Estimates for ideal, clean interfaces

ML-estimated r2SCAN+rVV10 gives a film of RuO2(101) [P42/mnm] on ZrMo2(110) [Fd-3m] a separation work of 4.92 J m-2.
ML-estimated r2SCAN+rVV10 gives a film of V3Si(110) [Pm-3n] on ZnSnAs2(110) [I-42d] (remark: this method failed a lab check: work of separation) a separation work of 3.63 J m-2.
ML-estimated r2SCAN+rVV10 predicts that Fd-3m LaRu2(111) on P6/mmm LaZn5(0001) has a separation work of 2.97 J m-2.
ML-estimated r2SCAN+rVV10 predicts that a film of PaAs(100) [Fm-3m] on Pd(110) [Fm-3m] has a separation work of 4.05 J m-2.
ML-estimated r2SCAN+rVV10 gives a film of Sc3InN(110) [Pm-3m] on Ba2TiO4(10-1) [P21/c] (remark: this method failed a lab check: work of separation) a separation work of 1.85 J m-2.
ML-estimated r2SCAN+rVV10 predicts that a film of TiGe2(010) [Fddd] on Co(111) [Fm-3m] has a separation work of 3.28 J m-2.
ML-estimated r2SCAN+rVV10 predicts that a film of RbTmO2(10-14) [R-3m] on GaSb(110) [F-43m] has a separation work of 0.54 J m-2.
ML-estimated r2SCAN+rVV10 gives a film of PtS(101) [P42/mmc] on Zr3GeO8(001) [I-42m] a separation work of 0.9 J m-2.
ML-estimated r2SCAN+rVV10 gives a film of LuMg(110) [Pm-3m] on LaGa2(10-11) [P6/mmm] a separation work of 2.13 J m-2.
ML-estimated r2SCAN+rVV10 gives a film of Ir2Si(001) [Pnma] on La2O2Te(102) [I4/mmm] (remark: this method failed a lab check: work of separation) a separation work of 1.37 J m-2.
ML-estimated r2SCAN+rVV10 predicts that a film of MoSi2(110) [I4/mmm] on ZrTe3(001) [P21/m] has a separation work of 1.23 J m-2.
ML-estimated r2SCAN+rVV10 gives a film of Te(10-10) [P3121] on ZrO2(100) [Pca21] a separation work of 0.34 J m-2.
ML-estimated r2SCAN+rVV10 gives a film of K2SiF6(110) [Fm-3m] on SiGe(110) [F-43m] a separation work of 0.27 J m-2.
ML-estimated r2SCAN+rVV10 gives a film of ScF3(110) [Pm-3m] on BaTiO3(110) [P4mm] a separation work of 2.33 J m-2.
ML-estimated r2SCAN+rVV10 predicts that a film of Nb3Si(100) [P42/n] on SiO2(10-10) [P3221] (remark: this method failed a lab check: work of separation) has a separation work of 2.97 J m-2.
ML-estimated r2SCAN+rVV10 predicts that P6222 TaGe2(0001) on P6422 TaSi2(0001) has a separation work of 4.66 J m-2.
ML-estimated r2SCAN+rVV10 gives Pnma Pt2Ge3(100) on Fm-3m NbN(100) a separation work of 2.08 J m-2.
ML-estimated r2SCAN+rVV10 gives a film of Cu2CdGeTe4(103) [I-42m] on Ba3Nb2O8(01-15) [R-3m] a separation work of 0.61 J m-2.
ML-estimated r2SCAN+rVV10 predicts that Fm-3m Cu(100) on Fd-3m LaMg2(100) has a separation work of 2.45 J m-2.
ML-estimated r2SCAN+rVV10 gives C2/m TiO(20-1) on I4/mmm MoSi2(110) a separation work of 2.74 J m-2.
ML-estimated r2SCAN+rVV10 predicts that a film of NbGa3(101) [I4/mmm] on BeSiN2(100) [Pna21] (remark: this method failed a lab check: work of separation) has a separation work of 2.06 J m-2.
ML-estimated r2SCAN+rVV10 predicts that a film of MnGa(001) [P4/mmm] on ScSb(100) [Fm-3m] has a separation work of 2.12 J m-2.
ML-estimated r2SCAN+rVV10 predicts that Cu(001) on TaC(110) (rock salt structure) (remark: this method has passed no lab check, and failed one on pairs that react) has an ideal work of separation (W_sep) of 3.67 J m-2.
ML-estimated r2SCAN+rVV10 predicts that Pnna BiNbO4(110) on Fm-3m Rb2O(110) has a separation work of 1.49 J m-2.